{"compound": "Cu3TlTeSe6", "space_group": "Pm, #6", "method": "ML-HSE06 hybrid DFT", "predicted energy gap [eV]": 0.32}
{"compound": "KNiH3", "space_group": "P42/nmc", "method": "ML-HSE06 hybrid DFT", "predicted energy gap [eV]": 1.98}
{"compound": "Na2AsSbS4", "space_group": "P2/m, #10", "method": "ML-HSE06 hybrid DFT", "predicted energy gap [eV]": 1.30}
{"compound": "CrTi2Ge6", "space_group": "P-1, #2", "method": "ML-HSE06 hybrid DFT", "predicted energy gap [eV]": 0.00}
{"compound": "MgK2PoSe4", "space_group": "C2, #5", "method": "ML-HSEsol", "predicted energy gap [eV]": 1.89}
{"compound": "Bi2GeS4", "space_group": "R-3m", "method": "ML-HSE06 with spin-orbit coupling", "predicted energy gap [eV]": 0.84}
{"compound": "yttrium vanadate", "space_group": "Pbcm, #57", "method": "ML-HSE06+D3", "predicted energy gap [eV]": 4.61}
{"compound": "NbVCo2Si2", "space_group": "P-4m2", "method": "ML-HSE06 hybrid DFT", "predicted energy gap [eV]": 1.15}
{"compound": "Na2Mg2Te5", "space_group": "C2, #5", "method": "ML-HSE06 hybrid DFT", "predicted energy gap [eV]": 1.43}
{"compound": "Sb2SiPo4", "space_group": "R-3m, #166", "method": "ML-HSE06+D3", "predicted energy gap [eV]": 0.00}
{"compound": "CuBa3Te2O9", "space_group": "P-3m1, #164", "method": "ML-HSE06 hybrid DFT", "predicted energy gap [eV]": 0.00}
{"compound": "Sr4As3", "space_group": "Pbam, #55", "method": "ML-HSE06 hybrid DFT", "predicted energy gap [eV]": 1.13}
{"compound": "ZnAgNdAs2", "space_group": "P2_1/m, #11", "method": "ML-HSE06 hybrid DFT", "remark": "4f levels left out", "predicted energy gap [eV]": 0.56}
{"compound": "BaGeP2O8", "space_group": "P-3, #147", "method": "ML-HSE06 hybrid DFT", "predicted energy gap [eV]": 6.71}
{"compound": "Li17Zr9N17", "space_group": "R3m", "method": "ML-HSE06 hybrid DFT", "predicted energy gap [eV]": 1.44}
{"compound": "Bi2FeO5Li", "space_group": "I-42m, #121", "method": "ML-HSE06 hybrid DFT", "predicted energy gap [eV]": 2.98}
{"compound": "Al3Te4", "space_group": "C2/m, #12", "method": "ML-HSE06 hybrid DFT", "predicted energy gap [eV]": 0.45}
{"compound": "VK2O5F", "space_group": "P-3m1, #164", "method": "ML-HSE06 hybrid DFT", "predicted energy gap [eV]": 3.99}
{"compound": "Hf24In5As5", "space_group": "F-43m, #216", "method": "ML-HSE06 hybrid DFT", "predicted energy gap [eV]": 0.00}
{"compound": "Tc3Cu3Ba7O21", "space_group": "P-1, #2", "method": "ML-HSE06 hybrid DFT", "predicted energy gap [eV]": 1.29}
{"compound": "Hg2CuAlTe3Se", "space_group": "P2_1/c, #14", "method": "ML-HSE06 hybrid DFT", "predicted energy gap [eV]": 0.99}
{"compound": "Mo9S11", "space_group": "P6_3/m, #176", "method": "ML-HSE06 hybrid DFT", "predicted energy gap [eV]": 0.00}
{"compound": "Ti15SbO32", "space_group": "P1", "method": "ML-PBE0", "predicted energy gap [eV]": 2.11}
{"compound": "SnAl2Re", "space_group": "P2_1/c, #14", "method": "ML-HSE06 hybrid DFT", "predicted energy gap [eV]": 0.64}
{"compound": "CsHgCl2", "space_group": "I-42m", "method": "ML-HSE06 hybrid DFT", "predicted energy gap [eV]": 0.72}
{"compound": "sodium yttrium sulfide", "space_group": "R-3m, #166", "method": "ML-HSE06 hybrid DFT", "predicted energy gap [eV]": 3.24}
{"compound": "ordered Mg0.75Hg0.25Te", "space_group": "P-43m, #215", "method": "ML-HSE06 hybrid DFT", "predicted energy gap [eV]": 1.97}
{"compound": "Sn5In2Te4S4", "space_group": "P6_3cm, #185", "method": "ML-DD-r2SCANH with spin-orbit coupling", "predicted energy gap [eV]": 0.72}
{"compound": "divanadium pentoxide", "space_group": "I4/m, #87", "method": "ML-HSE06 hybrid DFT", "predicted energy gap [eV]": 2.90}
{"compound": "Pu2NaCs2Br6Cl4", "space_group": "C2/m, #12", "method": "ML-HSE06 hybrid DFT", "predicted energy gap [eV]": 0.08}
{"compound": "BiBa3P", "space_group": "Pnma, #62", "method": "ML-HSE06 hybrid DFT", "predicted energy gap [eV]": 1.20}
{"compound": "LiBTeO5", "space_group": "P-1", "method": "ML-HSE06 hybrid DFT", "predicted energy gap [eV]": 4.24}